Machine-learning estimates, not calculations

* GaP, Ag on interstitial sites [+2], zinc-blende: ML-predicted r2SCAN migration energy 0.59 eV
* cubic Y2O3 [Ia-3], nearest-neighbour pair of a single P atom replacing O and one Zn atom in place of a host Y atom: estimated HSE06 (remark: shallow levels aren't counted) position of the -1/-2 level above the VBM 3.22 eV